Estimated by a model fitted to DFT

ML-estimated r2SCAN+rVV10 predicts that orthorhombic Ta5B6(010) on top of CrB-type TaB(010) has a work of separation (WoS) of 7.93 J m-2.
ML-estimated r2SCAN+rVV10 gives the S-terminated 211 MAX-type Ti2SC(0001)/Al3Sc(111) interface (remark: this method has passed no lab check, and failed one on pairs that react) an interfacial cleavage energy of 1.94 J m-2.
ML-estimated r2SCAN+rVV10 gives tetragonal FeNi(100) on top of orthorhombic BaAg2(011) a work of separation (WoS) of 2.12 J m-2.
ML-estimated r2SCAN+rVV10 predicts that tetragonal PdHg(110) on top of α-MoGe2(101) has a work of separation (WoS) of 2.31 J m-2.
ML-estimated r2SCAN+rVV10 gives Fm-3m NbN(100) on P-3m1 Ag2F(10-10) a work of separation (WoS) of 2.03 J m-2.
ML-estimated r2SCAN+rVV10 predicts that Fm-3m Au(100) on P4/mmm NbRu(110) has a work of separation (WoS) of 3.74 J m-2.
ML-estimated r2SCAN+rVV10 predicts that bcc Mo(111) on top of WC-type ZrTe(10-10) has a work of separation (WoS) of 2.1 J m-2.
ML-estimated r2SCAN+rVV10 predicts that F-43m BN(100) on P4/mbm RbAlF4(001) has a work of separation (WoS) of 0.41 J m-2.
ML-estimated r2SCAN+rVV10 predicts that P-3m1 TiSe2(0001) on R-3m RbTmO2(0001) (remark: this method failed a lab check: work of separation) has a work of separation (WoS) of 0.43 J m-2.
ML-estimated r2SCAN+rVV10 gives L12 HfIr3(100) on top of cubic ZnS(110) (remark: this method failed a lab check: work of separation) a work of separation (WoS) of 2.49 J m-2.
ML-estimated r2SCAN+rVV10 gives monoclinic Nb6C5(11-1) on top of orthorhombic CuSbS2(001) (remark: this method failed a lab check: work of separation) a work of separation (WoS) of 2.66 J m-2.
ML-estimated r2SCAN+rVV10 predicts that B2 PrMg(110) on top of tetragonal ZnF2(110) (remark: this method failed a lab check: work of separation) has a work of separation (WoS) of 2.6 J m-2.